Surrogate-model predictions

ML-HSE06 hybrid DFT predicts that the C-K pair (C$_\text{i}$–K$_\text{i}$) in diamond (carbon) has a binding energy (positive if they attract) (between neutral defects) of 4.23 eV.
ML-HSE06 hybrid DFT predicts that the Be-Li pair (BeAl–LiAl) in corundum (alumina) has a binding energy (positive if they attract) (Be_Al(-1) + Li_Al(0) → Be_Al–Li_Al(-1)) of 0.8 eV.